These calculated values have been blurred a little, so none is exact

HfO2 (Pca21), complex of N at an O site and Ta at a Hf site by approximate HSE06 (remark: some electrons of N_O–Ta_Hf(-3) may be the host's own; some electrons of N_O–Ta_Hf(-4) may be the host's own) → thermodynamic -3/-4 level above the valence band 5.75 eV